Approximate values: calculated results with some random noise added.

Approximate r2SCAN with HSE06 band edges predicts the hole barrier for the interface between Hf4CuSi4 and GaAs(001) (remark: this method failed its lab check) to be about 0.17 eV.
This section concerns the AlSb0.6875As0.3125/GaSb0.875P0.125 heterojunction, (001) orientation, at the in-plane lattice constant of Al0.5Ga0.5Sb, whose hole barrier from the first layer into the second in approximate HSE06+SOC is about -0.6 eV.
With approximate hybrid DFT (HSE06), the binding energy (positive if they attract) (between neutral defects) for nitrogen on the oxygen site adjacent to strontium on the zirconium site in monoclinic zirconia (remark: N_O–Sr_Zr(0) has rearranged away from the named sites; the host may rearrange around N_O–Sr_Zr(0); the host may rearrange around Sr_Zr(0)) is 3.53 eV.
We report the approximate hybrid DFT (HSE06) binding energy (positive if they attract) (between neutral defects) for copper on the gallium site adjacent to zinc on the gallium site in cubic gallium arsenide as -0.1 eV.
[approximate HSE06 (VASP, unrelaxed)] The segregation energy from the bulk for Al substituting for Si in atomic plane 5 of the interface between amorphous Ti0.33(Si,Ge)0.67 and Si0.5Ge0.5 (site 1, coordinated by 1 Ge and 3 Si, sample 4) is -0.4 eV.
Estimated transition level above valence band (+4/+2) for chlorine on the oxygen site adjacent to nitrogen on the oxygen site in alpha-alumina (remark: Cl_O–N_O(+4) may not be converged; the host may rearrange around Cl_O–N_O(+4)) (approximate hybrid DFT (HSE06)): about 0.96 eV.
The approximate r2SCAN+rVV10 with HSE06 band edges prediction for the valence offset (film less substrate) of a film of CoAsS(010) (Pca21) on InGa3N4(010) (Cm) [wurtzite (11-20)] is 0.4 eV.
For carbon on a lattice site adjacent to phosphorus on a lattice site in diamond cubic silicon, we find the approximate DFT (r2SCAN) transition level above valence band (0/-1) to be about 0.80 eV.
The table lists the approximate PBE0 binding energy (positive if they attract) (F_O(-1) + P_Si(-1) → F_O–P_Si(-2)) for fluorine on the oxygen site adjacent to phosphorus on the silicon site in Si2N2O (disilicon dinitride oxide) (Cmc21) as 1.18 eV.
What does approximate hybrid DFT (HSE06) give for the binding energy (positive if they attract) (Fermi level at the valence band's top) of boron on a lattice site adjacent to tin on a lattice site in diamond-cubic germanium (Fd-3m)? 0.46 eV.
At the approximate r2SCAN (VASP, on a learned potential's structure, coarse mesh) level, the segregation energy per defect for a (10-15) GB in Ru with S occupying interstitial site 3 and O substituting for Ru at the expanded site is -1.61 eV.
Method: approximate DFT (r2SCAN); property: solute-vacancy binding energy (positive if they attract); structure: vacancy-mediated germanium diffusion on the tantalum sublattice in bcc tantalum (Im-3m); value: 0.48 eV.
Note that the approximate DFT (r2SCAN) top of the highest hop in which the guest moves for vacancy-mediated silicon diffusion on the iridium sublattice in fcc iridium (Fm-3m) is 0.1 eV.
Entry for a film of HgCdTe2(100) (P-4m2) [zincblende (110)] on ZnSnP2(110) (I-42d): approximate r2SCAN+rVV10 with HSE06 band edges conduction offset (film less substrate) = -1.75 eV.
